A fitted model's guesses for possibly hypothetical materials (not first-principles results)

| formula | method | remark | effective work function [eV] |
|---|---|---|---|
| Sb3Au on amorphous HfO2 with 7 O/nm² between them | ML-DFT-r2SCAN | a learned potential made the glass; this method failed a lab check | 5.25 |
| MoRu/HfO2 stack | ML-DFT-r2SCAN | a learned potential made the glass; this method failed a lab check | 4.05 |
| Zr3Sr/ZrO2 stack | ML-DFT-r2SCAN | a learned potential made the glass; this method failed a lab check | 3.55 |
| HfIn/ZrO2 stack | ML-DFT-r2SCAN | a learned potential made the glass; this method failed a lab check | 3.78 |
| largely disordered CaMo/HfO2 stack | ML-DFT-r2SCAN | a learned potential made the glass; this method failed a lab check | 3.33 |
| Pb3Ta/HfO2 stack, interfacial oxygen 7 nm⁻² | ML-DFT-r2SCAN | a learned potential made the glass; this method failed a lab check | 4.59 |
| crystalline HfAlS2/HfO2 stack, interfacial oxygen 4.5 nm⁻² | ML-DFT-r2SCAN | a learned potential made the glass; this method failed a lab check | 3.80 |
| Nb3Y on amorphous HfO2 | ML-DFT-r2SCAN | a learned potential made the glass; this method failed a lab check | 3.37 |
| InTa/HfO2 stack, interfacial oxygen 2 nm⁻² | ML-DFT-r2SCAN | a learned potential made the glass; this method failed a lab check | 4.22 |
| Sc3Cd/SiO2 stack | ML-DFT-r2SCAN | a learned potential made the glass; this method failed a lab check | 3.42 |
| Cd3Al/SiO2 stack | ML-DFT-r2SCAN | a learned potential made the glass; this method failed a lab check | 3.85 |
| crystalline Mo3Ta/ZrO2 stack, interfacial oxygen 2 nm⁻² | ML-DFT-r2SCAN | a learned potential made the glass; this method failed a lab check | 3.95 |
| Mn3Ir/ZrO2 stack, interfacial oxygen 7 nm⁻² | ML-DFT-r2SCAN | a learned potential made the glass; this method failed a lab check | 4.89 |
| Zn3Sb/Al2O3 stack, interfacial oxygen 2 nm⁻² | ML-DFT-r2SCAN | a learned potential made the glass; this method failed a lab check | 4.35 |
| Ca3V/HfO2 stack | ML-DFT-r2SCAN | a learned potential made the glass; this method failed a lab check | 3.25 |
| Bi3Hf/Al2O3 stack, interfacial oxygen 2 nm⁻² | ML-DFT-r2SCAN | a learned potential made the glass; this method failed a lab check | 4.14 |